Estimates from a network trained on simulations for known or invented materials (not calculations):

| crystal | theory | remark | static relative permittivity εr |
|---|---|---|---|
| amorphous La45Si42B13 oxide | ML-r2SCAN | a learned potential made the glass | 13.1 |
| In0.7Nb0.3O1.8 glass | ML-r2SCAN | a learned potential made the glass | 19.3 |
| Si-N-H-B glass (33 at.% N, 10 at.% H and 8 at.% B, balance Si, 2.604 g/cm3) | ML-r2SCAN | a learned potential made the glass | 12.1 |
| Zn0.17As0.22Se0.61 glass | ML-r2SCAN | a learned potential made the glass | 11.8 |
| Ta0.13Te0.5Se0.37 glass | ML-r2SCAN | a learned potential made the glass | 24.1 |
| Sb0.17Se0.32S0.51 glass | ML-r2SCAN | a learned potential made the glass | 11.3 |
| amorphous In54Bi40K6 oxide | ML-r2SCAN | a learned potential made the glass | 19.4 |
| a-GaWGeOx (Ga:W:Ge = 63:20:17) | ML-r2SCAN | a learned potential made the glass | 9.5 |
| H-Si-C glass (33 at.% Si and 30 at.% C, balance H, 2.100 g/cm3) | ML-r2SCAN | a learned potential made the glass | 6.83 |
| amorphous Co63In21Hf16 oxide | ML-r2SCAN | a learned potential made the glass | 15.5 |
| amorphous Zn79W15Ge6 oxide | ML-r2SCAN | a learned potential made the glass | 13.5 |
| amorphous Sn72Nb15P13 oxide | ML-r2SCAN | a learned potential made the glass | 13.9 |